Estimates for ideal, clean interfaces

Fm-3m Al(111) on P6/mmm ZrB2(11-20) | surrogate r2SCAN+rVV10 | work of separation: 3.27 J/m²
CoAl(110) on Nb2C(01−12) (anti-CdI2 structure) | surrogate r2SCAN+rVV10 (remark: this method has passed no lab check, and failed one on pairs that react) | work of separation: 3.33 J/m²
cubic V₃Sb(100)/cubic Cs₂PtCl₆(100) interface | surrogate r2SCAN+rVV10 (remark: this method failed a lab check: work of separation) | work of separation: 0.55 J/m²
Im-3m Cr(110) on Pm-3m ErMg(110) | surrogate r2SCAN+rVV10 | work of separation: 2.83 J/m²
pyrochlore Bi₂Ru₂O₇(100)/bcc W(100) interface | surrogate r2SCAN+rVV10 | work of separation: 4.54 J/m²
cubic Ba₂MgWO₆(110)/monoclinic LaTaO₄(100) interface | surrogate r2SCAN+rVV10 | work of separation: 1.17 J/m²
monoclinic Pt₅Se₄(001)/perovskite YScO₃(001) interface | surrogate r2SCAN+rVV10 (remark: this method failed a lab check: work of separation) | work of separation: 0.92 J/m²
cubic LaZn(110)/hexagonal ZrB₂(10-11) interface | surrogate r2SCAN+rVV10 | work of separation: 2.75 J/m²
Ir(111) on a W₂B(101) (CuAl2 structure) substrate | surrogate r2SCAN+rVV10 (remark: this method has passed no lab check, and failed one on pairs that react) | work of separation: 5.57 J/m²
orthorhombic AuSn₄(001)/tetragonal Sr₄As₂O(001) interface | surrogate r2SCAN+rVV10 (remark: this method failed a lab check: work of separation) | work of separation: 1.03 J/m²
cubic PtAl(110)/tetragonal Nb₅Se₄(110) interface | surrogate r2SCAN+rVV10 | work of separation: 1.6 J/m²
orthorhombic Nb₅B₆(010)/rock-salt NaI(110) interface | surrogate r2SCAN+rVV10 (remark: this method failed a lab check: work of separation) | work of separation: 0.84 J/m²
cubic TiRu(111)/rhombohedral PdCoO₂(01-15) interface | surrogate r2SCAN+rVV10 | work of separation: 4.73 J/m²
tetragonal Co₂B(211)/rhombohedral Ti₅Al₂C₃(0001) interface | surrogate r2SCAN+rVV10 | work of separation: 5.27 J/m²
fcc Pd(100)/trigonal SrSb₂O₆(10-12) interface | surrogate r2SCAN+rVV10 (remark: this method failed a lab check: work of separation) | work of separation: 1.42 J/m²
cubic TmAu(111)/TaN(11-20) (P-6m2) interface | surrogate r2SCAN+rVV10 | work of separation: 3.17 J/m²
hexagonal Pt₂B(0001)/tetragonal CuGaS₂(110) interface | surrogate r2SCAN+rVV10 (remark: this method failed a lab check: work of separation) | work of separation: 1.58 J/m²
cubic antiperovskite Ca₃PN(110)/tetragonal Y₂Ge₂O₇(001) interface | surrogate r2SCAN+rVV10 | work of separation: 1.36 J/m²
cubic PbTe(100)/PbFCl-type LaSF(001) interface | surrogate r2SCAN+rVV10 | work of separation: 0.38 J/m²
Ru(0001) on a ZrN(110) (rock salt structure) substrate | surrogate r2SCAN+rVV10 (remark: this method has passed no lab check, and failed one on pairs that react) | work of separation: 3.89 J/m²
hcp Os(10-11)/fcc Al(111) interface | surrogate r2SCAN+rVV10 | work of separation: 5.25 J/m²
F-43m SiC(110) on Pa-3 RuTe2(110) | surrogate r2SCAN+rVV10 | work of separation: 1.81 J/m²
trigonal TiSe₂(0001)/cubic GaN(111)A interface | surrogate r2SCAN+rVV10 (remark: this method failed a lab check: work of separation) | work of separation: 1.56 J/m²
P-3m1 CaI2(0001) on Pnma GeSe(001) | surrogate r2SCAN+rVV10 | work of separation: 0.16 J/m²
P-3m1 Sc2C(10-10) on I4/mmm SrGa4(103) | surrogate r2SCAN+rVV10 | work of separation: 1.96 J/m²
Y(0001) on a TaSi₂(10−11) (C40 structure) substrate | surrogate r2SCAN+rVV10 (remark: this method has passed no lab check, and failed one on pairs that react) | work of separation: 3.05 J/m²
CsCl-type NdHg(110)/D022 NbGa₃(112) interface | surrogate r2SCAN+rVV10 | work of separation: 2.18 J/m²
AuCu3-type TmIn₃(100)/stannite Cu₂CdGeTe₄(001) interface | surrogate r2SCAN+rVV10 (remark: this method failed a lab check: work of separation) | work of separation: 1.43 J/m²
TiSi₂(001) (Cmcm)/α-MoGe₂(101) interface | surrogate r2SCAN+rVV10 | work of separation: 2.54 J/m²
pyroxene-type BiGaO₃(001)/orthorhombic Bi₂TeO₆(010) interface | surrogate r2SCAN+rVV10 | work of separation: 1.58 J/m²
P4/mmm TaRu(101) on I4/mmm Na4OI2(001) | surrogate r2SCAN+rVV10 (remark: this method failed a lab check: work of separation) | work of separation: 0.7 J/m²
P4/mcc NbTe4(100) on R-3m Ba2NF(01-12) | surrogate r2SCAN+rVV10 (remark: this method failed a lab check: work of separation) | work of separation: 0.64 J/m²